Cu(001)/Nb-terminated 211 MAX-structured Nb₂AlC(0001) by ML-r²SCAN+rVV10 (remark: this method failed a lab check) => work of adhesion (capped at twice the metal surface energy) 4.05 J/m²
La(111)/BaO-terminated cubic perovskite-structured BaZrO₃(001) by ML-r²SCAN+rVV10 (remark: this method failed a lab check) => work of adhesion (capped at twice the metal surface energy) 1.07 J/m²